Machine-learning estimates, not calculations

| crystal | space group | case | theory | binding energy evaluated at the host's own trapped hole's level [eV] |
|---|---|---|---|---|
| monoclinic HfO2 | P21/c | Ag_Hf substitutional defect as a nearest neighbour of the Fe_Hf substitutional defect | ML-HSE06 | -0.01 |